Neural-network predictions (not first-principles results).

ML-r²SCAN+U shifted to the HSE06 gap run on Ba4 Ir3 O10 (P21/c) finished: absorption threshold for vertical transitions at α = 10 μm⁻¹ = 1.20 eV
ML-r²SCAN+U+rVV10 shifted to the HSE06 gap run on H4 Ni3 O5 (P-3m1) finished: absorption threshold for vertical transitions at α = 10 μm⁻¹ = 5.77 eV
ML-r²SCAN shifted to the HSE06 gap run on Ca2 Co1 O2 Se2 Zn1 (P3m1) finished: absorption threshold for vertical transitions at α = 10 μm⁻¹ = 3.67 eV
ML-r²SCAN shifted to the HSE06 gap run on Ag2 F6 Th1 (Immm) finished: absorption threshold for vertical transitions at α = 10 μm⁻¹ = 7.03 eV
ML-r²SCAN+rVV10 shifted to the HSE06 gap run on Cd1 In4 P4 Se1 (R3m) finished: absorption threshold for vertical transitions at α = 10 μm⁻¹ = 2.70 eV
ML-r²SCAN+rVV10 shifted to the HSE06 gap run on Rb2KLiTe2 (Ibam) finished: absorption threshold for vertical transitions at α = 10 μm⁻¹ = 3.75 eV
ML-r²SCAN+rVV10 shifted to the HSE06 gap run on Cs3Ba2NaSc3SnS12 (P1) finished: absorption threshold for vertical transitions at α = 10 μm⁻¹ = 2.54 eV
ML-r²SCAN+U+rVV10 shifted to the HSE06 gap run on Cs2KTiBr6 (Immm) finished: absorption threshold for vertical transitions at α = 10 μm⁻¹ = 4.26 eV
ML-r²SCAN shifted to the HSE06 gap run on ScTaON2 (P21/c) finished: absorption threshold for vertical transitions at α = 10 μm⁻¹ = 3.33 eV
ML-r²SCAN+rVV10 shifted to the HSE06 gap run on B17 Br1 H17 N2 (P-1) finished: absorption threshold for vertical transitions at α = 10 μm⁻¹ = 5.60 eV
ML-r²SCAN shifted to the HSE06 gap run on Ra3SrCa2Ti3O12 (R3m) finished: absorption threshold for vertical transitions at α = 10 μm⁻¹ = 4.65 eV
ML-r²SCAN+rVV10 shifted to the HSE06 gap run on C7H7BrO2 (P21) finished: absorption threshold for vertical transitions at α = 10 μm⁻¹ = 4.66 eV
ML-r²SCAN+rVV10 shifted to the HSE06 gap run on C20H11ClN2O3 (P-1) finished: absorption threshold for vertical transitions at α = 10 μm⁻¹ = 3.23 eV
ML-r²SCAN shifted to the HSE06 gap run on Ce1 H6 Re1 Sr1 (F-43m) finished: absorption threshold for vertical transitions at α = 10 μm⁻¹ = 3.90 eV
ML-r²SCAN+rVV10 shifted to the HSE06 gap run on Ca3 O12 Si4 (Cc) finished: absorption threshold for vertical transitions at α = 10 μm⁻¹ = 7.58 eV
ML-r²SCAN+U shifted to the HSE06 gap run on Ac2 Cr1 Ga1 O6 (P4/mmm) finished: absorption threshold for vertical transitions at α = 10 μm⁻¹ = 5.61 eV